Machine-learning estimates, not calculations

Crystal; Space group; System; Functional; Fixed-charge binding energy for Sn_Al(0) + v_O(0) → Sn_Al–v_O(0) [eV]
alpha-Al2O3; R-3c; nearest-neighbor pair of a V_O vacancy and tin at an aluminum site; ML-estimated HSE06; 2.37